# Machine-learning estimates for real and hypothetical materials

When the (10-10) SiZr<sub>4</sub>N<sub>3</sub> surface [P6<sub>3</sub>/mmc] is calculated with ML-RPBE, the RPBE-calculated adsorption energy E<sub>ads</sub> for CO is -1.3 eV.
We ran ML-r2SCAN+rVV10 on the (110) PbHg<sub>2</sub>Zn<sub>3</sub>C<sub>6</sub> surface [P4mm] and found that its surface energy σ is 0.6 J/m^2.
When the (10-11) surface of YFe6Si6 [P6/mmm] is calculated with an ML model of the study of adsorption in HSE06 (starting from r2SCAN's structures), the E<sub>ads</sub>(H) from HSE06 is -0.7 eV.
We ran an ML model of the study of adsorption in HSE06 (starting from r2SCAN's structures) on the (111) Zn<sub>6</sub>TaCa surface [Fm-3m] and found that its E<sub>ads</sub>(Cl) from HSE06 is -2.4 eV.